BaZnGe2N4 in Cmcm, T = 300 K; ML-r2SCAN meta-GGA; isotopically pure κph 7.3 W/(m·K)
Mg2Zr3O8 in C2/c, at 300 K; ML-r2SCAN meta-GGA; isotopically pure κph 5.7 W/(m·K)
Ba2Sr4Ti3O12 in Cm; ML-r2SCAN meta-GGA; isotopically pure average lattice thermal conductivity at 300 K (r2SCAN, BTE) 2.79 W/(m·K)
Ag2HfO3 in Pmmn, T = 300 K; ML-r2SCAN+U; isotopically pure κph 2.55 W/(m·K)
La5Sc5Cr3Ga3O24 in R3, T = 300 K; ML-r2SCAN meta-GGA; isotopically pure κph 3.3 W/(m·K)
K2VPN4 in I4/mmm, T = 300 K; ML-r2SCAN meta-GGA; isotopically pure κph 8.6 W/(m·K)
BaP2 in Pc; ML-r2SCAN+rVV10; isotopically pure average lattice thermal conductivity at 300 K (r2SCAN, BTE) 0.79 W/(m·K)
Fe3SiO4F2 in Pnma, at 300 K; ML-r2SCAN+U; isotopically pure κph 4.0 W/(m·K)
InAl2S3 in Pnnm, temperature: 300; ML-r2SCAN+rVV10; isotopically pure average lattice thermal conductivity at 300 K (r2SCAN, BTE) 6.5 W/(m·K)
Al6Sb4O15 in P3, T = 300 K; ML-r2SCAN meta-GGA; isotopically pure κph 14.5 W/(m·K)
Ra5V4Zn3Cu2P6O35 in P-1; ML-r2SCAN meta-GGA; isotopically pure average lattice thermal conductivity at 300 K (r2SCAN, BTE) 1.19 W/(m·K)
YAlSi3Ge9S27 in P1, T = 300 K; ML-r2SCAN meta-GGA; isotopically pure κph 1.34 W/(m·K)
Zn10(AsO4)6Se in P-3, T = 300 K; ML-r2SCAN meta-GGA; isotopically pure κph 1.41 W/(m·K)
Pd3As2S8 in P-3m1, T = 300 K; ML-r2SCAN+rVV10; isotopically pure κph 2.37 W/(m·K)
Sr3CdPd4S3O9 in R-3c, T = 300 K; ML-r2SCAN meta-GGA; isotopically pure κph 1.45 W/(m·K)
Y2Sc2V3SiO16 in P1, T = 300 K; ML-r2SCAN+U; isotopically pure κph 2.22 W/(m·K)
YBi3O6 in P2_1/m; ML-r2SCAN+rVV10; isotopically pure average lattice thermal conductivity at 300 K (r2SCAN, BTE) 2.24 W/(m·K)
Cs2PdSe2 in Immm; ML-r2SCAN+rVV10; isotopically pure average lattice thermal conductivity at 300 K (r2SCAN, BTE) 2.05 W/(m·K)
SrFe(AsO4)2 in C2/m, T = 300 K; ML-r2SCAN+U; isotopically pure κph 2.50 W/(m·K)
Gd3YScGa3O12 in Ia-3, temperature: 300; ML-r2SCAN meta-GGA; isotopically pure average lattice thermal conductivity at 300 K (r2SCAN, BTE) 4.6 W/(m·K)
Mg3CdSe4 in Pna2_1; ML-r2SCAN meta-GGA; isotopically pure average lattice thermal conductivity at 300 K (r2SCAN, BTE) 6.8 W/(m·K)
SrBi2O4 in R3, at 300 K; ML-r2SCAN meta-GGA; isotopically pure κph 1.19 W/(m·K)
Sr2SnN3 in P-1, at 300 K; ML-r2SCAN meta-GGA; isotopically pure κph 3.18 W/(m·K)
C10H10ClNO4 in P2_1/m, T = 300 K; ML-r2SCAN+rVV10; isotopically pure κph 1.51 W/(m·K)